Estimates for ideal, clean interfaces

Compound	Theory	Remark	Work of separation [J m-2]
tetragonal PdHg(110)/rhombohedral Bi₂Te₃(0001) interface	surrogate r²SCAN+rVV10	this method failed a lab check: work of separation	0.8
tetragonal Sr₃Ti₂O₇(001)/cubic GaP(110) interface	surrogate r²SCAN+rVV10	-	0.6
trigonal Ag₂F(01-11)/cubic LuS(100) interface	surrogate r²SCAN+rVV10	-	2.4
P63/mmc La(0001) on P6222 NbSi2(0001)	surrogate r²SCAN+rVV10	-	2.9
α2-Ti₃Al(0001)/tetragonal Ba₂SnO₄(001) interface	surrogate r²SCAN+rVV10	this method failed a lab check: work of separation	1.3
tetragonal MgSiAs₂(101)/orthorhombic PtGeSe(010) interface	surrogate r²SCAN+rVV10	-	0.8
Fd-3m LiGa(110) on Fm-3m CaF2(110)	surrogate r²SCAN+rVV10	this method failed a lab check: work of separation	0.8
Pm-3m YbHg(110) on Pm-3m NbIr3(100)	surrogate r²SCAN+rVV10	-	3.3
hexagonal NiSb(10-11)/cubic PbTe(110) interface	surrogate r²SCAN+rVV10	this method failed a lab check: work of separation	1.2
hexagonal NbSe₂(0001)/1T-PtTe₂(0001) interface	surrogate r²SCAN+rVV10	-	0.4
interface between Tl(0001) and PtSi(210)	surrogate r²SCAN+rVV10	this method has passed no lab check, and failed one on pairs that react	1.3
interface between Mo(110) and BaSO₄(100)	surrogate r²SCAN+rVV10	this method failed a lab check: a work of adhesion's change between two substrates	0.8
tetragonal PtS(001)/cubic Rb₂SnCl₆(100) interface	surrogate r²SCAN+rVV10	-	0.3
cubic TaN(100)/cubic FeRh(111) interface	surrogate r²SCAN+rVV10	-	2.5
L12 Ni₃Si(110)/AlB2-type ThNi₂(0001) interface	surrogate r²SCAN+rVV10	-	4.9
hexagonal Tm(10-10)/TiO₂(100) [P4₂/mnm] interface	surrogate r²SCAN+rVV10	this method failed a lab check: work of separation	3
trigonal MgCl₂(0001)/rhombohedral BiI₃(0001) interface	surrogate r²SCAN+rVV10	-	0.2
cubic ScS(100)/orthorhombic AlGaN₂(100) [wurtzite (11-20)] interface	surrogate r²SCAN+rVV10	this method failed a lab check: work of separation	2.4
TiO₂(100) [P4₂/mnm]/cubic Cu₃VS₄(110) interface	surrogate r²SCAN+rVV10	-	0.7
interface between Ir(001) and Zr-terminated Zr₂SnC(0001)	surrogate r²SCAN+rVV10	this method has passed no lab check, and failed one on pairs that react	6
NaTl-type LiGa(100)/tetragonal Ta₄N₅(001) interface	surrogate r²SCAN+rVV10	-	1.9
monoclinic Co₂Al₉(001)/α-V₃S(110) interface	surrogate r²SCAN+rVV10	-	2.8
fcc Rh(110)/Mn5Si3-type Y₅Si₃(0001) interface	surrogate r²SCAN+rVV10	-	4.4
Fm-3m HoTe(100) on Fm-3m TiN(100)	surrogate r²SCAN+rVV10	-	1
Pm-3m YbIn(110) on P-62m NaO(10-10)	surrogate r²SCAN+rVV10	this method failed a lab check: work of separation	1.4
α-Al(100)/cubic Si(110) interface	surrogate r²SCAN+rVV10	this method failed a lab check: work of separation	2.1
CrB-type NiB(010)/cubic GeTe(100) interface	surrogate r²SCAN+rVV10	this method failed a lab check: work of separation	1.5
monoclinic MoO₂(10-1)/rhombohedral B₁₃C₂(0001) interface	surrogate r²SCAN+rVV10	-	3.3
face-centered cubic Ag(110)/tetragonal V₈N(110) interface	surrogate r²SCAN+rVV10	-	3.5
hexagonal LaZn₅(0001)/rhombohedral GeSb₂Te₄(0001) interface	surrogate r²SCAN+rVV10	this method failed a lab check: work of separation	1.2
rhombohedral Sr₂NBr(10-14)/monoclinic YTaO₄(010) interface	surrogate r²SCAN+rVV10	-	0.7
cubic FeNi₃(111)/cubic ZrRh₃(111) interface	surrogate r²SCAN+rVV10	-	4.3